Estimates from a network trained on simulations for known or invented materials (not first-principles results):

ZrLa<sub>2</sub>N<sub>2</sub>Se<sub>2</sub> in I4/mmm, #139 by ML-DFT-HSE06 → normal-incidence reflectance below the band gap 0.231
Ca<sub>2</sub>LaC<sub>3</sub>O<sub>9</sub>F in P2<sub>1</sub>/m, #11 by ML-r2SCAN with spin–orbit coupling → r2SCAN band gap with spin-orbit coupling 4.90 eV
P<sub>2</sub>Te<sub>3</sub> in P-1, #2 by ML-r2SCAN with spin–orbit coupling → r2SCAN band gap with spin-orbit coupling 0.79 eV
YPtSb(110) grown on CaMg<sub>2</sub>Bi<sub>2</sub>(0001) by ML-r2SCAN+rVV10 with HSE06 band edges → electron barrier from CaMg<sub>2</sub>Bi<sub>2</sub> into YPtSb 0.18 eV